Estimates for ideal, clean interfaces

Compound & Functional & Remark & Work of separation [J/m²] \\
\hline
osmium (0001) covered by NbIr3 (111) & estimated r2SCAN+rVV10 & - & 6.54 \\
cadmium (0001)–zinc fluoride (100) interface & estimated r2SCAN+rVV10 & this method has passed no lab check, and failed one on pairs that react & 0.41 \\
Cu3Au (111)–N-terminated ditantalum nitride (−12−11) interface & estimated r2SCAN+rVV10 & this method has passed no lab check, and failed one on pairs that react & 2.72 \\
V8N (110) covered by BaNb7O9 (001) & estimated r2SCAN+rVV10 & - & 3.07 \\
tantalum disilicide (10-10) covered by lithium (100) & estimated r2SCAN+rVV10 & - & 2.07 \\
P-3m1 HfS2(0001) on R-3m Ca2PI(10-14) & estimated r2SCAN+rVV10 & - & 0.39 \\
I4/mcm Nb5Si3(110) on Pnnm RuP2(010) & estimated r2SCAN+rVV10 & this method failed a lab check: work of separation & 3.58 \\
lanthanum copper oxyselenide (102) covered by cesium oxide (10-14) & estimated r2SCAN+rVV10 & - & 0.72 \\
Hf2N2S (0001) covered by cadmium telluride (111)B & estimated r2SCAN+rVV10 & - & 0.47 \\
magnesium hydride (101) covered by magnesium diboride (10-10) & estimated r2SCAN+rVV10 & this method failed a lab check: work of separation & 3.06 \\
CsAgO (110) covered by scandium oxysulfide (0001) & estimated r2SCAN+rVV10 & - & 0.39 \\
LaZn (110) covered by pentatitanium trisilicide (10-10) & estimated r2SCAN+rVV10 & - & 2.8 \\
Ca4Bi2O (001) covered by Nb2Se3 (10-1) & estimated r2SCAN+rVV10 & this method failed a lab check: work of separation & 0.61 \\
AgMg (110)–ditantalum silicide (101) interface & estimated r2SCAN+rVV10 & this method has passed no lab check, and failed one on pairs that react & 2.35 \\
aluminum (110) covered by tetragonal yttrium disilicide (103) & estimated r2SCAN+rVV10 & - & 1.45 \\
Fm-3m Yb(100) on Pmc21 AlGaN2(100) [wurtzite (11-20)] & estimated r2SCAN+rVV10 & this method failed a lab check: work of separation & 2.2 \\
zinc (0001) covered by LaCd (110) & estimated r2SCAN+rVV10 & - & 1.77 \\
SnF3 (111) covered by barium carbonate (001) & estimated r2SCAN+rVV10 & - & 0.82 \\
germanium (111) covered by rubidium hexachlorotellurate (111) & estimated r2SCAN+rVV10 & - & 0.47 \\
titanium (0001) covered by hafnium diboride (10-11) & estimated r2SCAN+rVV10 & - & 4.84 \\
titanium aluminide (001) covered by Pd3B (001) & estimated r2SCAN+rVV10 & - & 4.22 \\
silver phosphate (110) covered by zinc rhodium oxide (110) & estimated r2SCAN+rVV10 & - & 1.62 \\
lanthanum oxyfluoride (100) covered by tungsten carbide (10-10) & estimated r2SCAN+rVV10 & this method failed a lab check: work of separation & 0.93 \\
lithium iodide (110) covered by ditantalum boride (001) & estimated r2SCAN+rVV10 & this method failed a lab check: work of separation & 0.76 \\